Machine-learning estimates, not calculations

With ML-estimated r2SCAN+rVV10, we obtain for Pd₇Se₄(100)/ZrGe₂(010) a work of separation of 2.95 J/m².